Estimated by a model fitted to DFT

Compound; Method; Remark; Work of separation [J/m²]
tetragonal CoGa3(100)/rhombohedral Ca2AsI(10-14) interface; ML-r²SCAN+rVV10; this method failed a lab check: work of separation; 1.05
orthorhombic SrSnO3(010)/monoclinic TaON(100) interface; ML-r²SCAN+rVV10; -; 1.2
tetragonal Pd4Se(110)/tetragonal ZrO2(001) interface; ML-r²SCAN+rVV10; this method failed a lab check: work of separation; 1.35
cubic YNi2(110)/tetragonal TaAs(001) interface; ML-r²SCAN+rVV10; -; 4.55
W(100) [Im-3m]/hexagonal BeO(11-20) interface; ML-r²SCAN+rVV10; this method failed a lab check: work of separation; 2.29
P212121 Ag2SiO3(011) on R-3m Sr2NI(10-14); ML-r²SCAN+rVV10; -; 1.45
Im-3m Nb(100) on P6/mmm AlB2(10-12); ML-r²SCAN+rVV10; -; 4.17
cubic Co2FeAl(110)/rhombohedral PtCoO2(01-12) interface; ML-r²SCAN+rVV10; -; 3.05
hexagonal BN(0001)/cubic AlP(111)B interface; ML-r²SCAN+rVV10; -; 0.27
Fd-3m NdMg2(111) on P63/mmc Os(0001); ML-r²SCAN+rVV10; -; 3.49
cubic PdAs2(111)/rhombohedral Bi2GeTe4(0001) interface; ML-r²SCAN+rVV10; this method failed a lab check: work of separation; 0.81
rhombohedral Sr2NI(0001)/tetragonal Ba2ZnN2(101) interface; ML-r²SCAN+rVV10; -; 0.3
Cmcm NbB(010) on I4/m Ti4O5(100); ML-r²SCAN+rVV10; -; 3.14
R-3c LaAlO3(0001) on C2/c CaAl4O7(100); ML-r²SCAN+rVV10; -; 2.02
tetragonal CuGaS2(110)/cubic HfPdSn(110) interface; ML-r²SCAN+rVV10; -; 1.66
hexagonal Mg(10-10)/cubic NdMg2(100) interface; ML-r²SCAN+rVV10; -; 1.56